About these data: all values are estimated by a machine-learned model of the named method and are neither calculated nor measured. Some random noise has been added.

Q: What is the surrogate r2SCAN segregation energy per dopant atom for N on a host lattice site at the Si(001) face beneath a layer of TiIr (remark: an idealized interface)? A: -3.0 eV.
Note on the Sn-on-Mo substitution and Mg substituting for Mo side by side in bulk 2H-MoS2: binding energy (cost of moving the two defects far apart, all species neutral) with surrogate HSE06 is 0.9 eV.
Based on surrogate HSE06, the binding energy of the added interstitial for an extra Ni atom between lattice sites bound to a single Zn4V defect in Si (Fd-3m) (remark: all defects neutral) is estimated at about 1.8 eV.
For the defect in silicon made by adding interstitial Ti to a vacancy decorated with four Be on adjacent substitutional sites, the incremental binding energy (separate cluster and interstitial minus the combined complex, all neutral) expected from surrogate HSE06 is about 2.1 eV.
For the first-neighbour pair formed by one Br atom in place of a host N atom and an interstitial Cu atom in wurtzite GaN, the surrogate HSE06 neutral-state binding energy is 0.10 eV.
The pair dissociation energy (energy needed to split the neutral pair into isolated neutral defects) obtained with surrogate HSE06 for S on the Si sublattice immediately neighbouring a single H interstitial in SiGe, ordered as zinc blende (the real alloy is random) is 1.89 eV.
Applied to the amorphous Hf0.9Si0.1O1.45N0.36/SiGe(001) interface with interstitial Li (remark: an idealized interface; a learned potential made the glass), surrogate r2SCAN gives the dopant segregation energy as -2.0 eV.
Surrogate r2SCAN segregation energy per atom (most stable interface position minus a position inside the semiconductor) for an interstitial N atom in the interfacial region of Ni2Ga3/Ge(001) (remark: an idealized interface): about -2.1 eV.
This section concerns TaN-ended ε-TaN-type TaN(11-21) coated with Sb(0001), with 11.4 atoms/nm² of H at the boundary (remark: not checked against measurements), whose work of separation in surrogate r2SCAN is 0.2 J/m².
Result for a cluster of three Ge and one Te substituted next to a vacancy in silicon (remark: all defects neutral), surrogate HSE06 level, overall binding energy: 4.51 eV.
Question: For interstitial Cl trapped by the vacancy-centred In3V cluster in silicon, what is the interstitial binding energy (relative to the existing neutral cluster and a distant neutral interstitial, positive if bound) in surrogate HSE06? Answer: 3.9 eV.
According to surrogate r2SCAN, the interfacial segregation energy for interstitial Ag at the interface between PtGe and Si(111) (remark: an idealized interface) equals -1.4 eV.
The best-site segregation energy that surrogate r2SCAN assigns to the Au interstitial where Cr3Si (A15) meets Si(110) (remark: an idealized interface) is -1.8 eV.
For an interface between BaGe (relaxed from COD 2311050) and Si(111) containing interstitial Mn (remark: an idealized interface), surrogate r2SCAN gives the segregation energy (minimum dopant energy over interface sites minus its energy within the semiconductor) as -1.0 eV.
The short answer is that the surrogate HSE06 pairwise binding energy for the first-neighbour pair formed by Ca on the Si sublattice and a substitutional Se atom in Si (remark: all defects neutral) is 2.99 eV.
We consider the dopant-decorated vacancy CV in germanium with interstitial B attached (remark: all defects neutral), for which the surrogate HSE06 incremental interstitial binding energy is 5.3 eV.
What does surrogate r2SCAN give for the best-site segregation energy of a single Se atom replacing Si at an interface site in the CaBi2/SiGe(001) stack (remark: an idealized interface)? -1.8 eV.
[surrogate HSE06] The binding energy (neutral pair relative to its separate neutral parts, positive if bound) for a pair of adjacent defects in fluorite CaF2 comprising the W interstitial and Pt at an interstitial site is 2.2 eV.
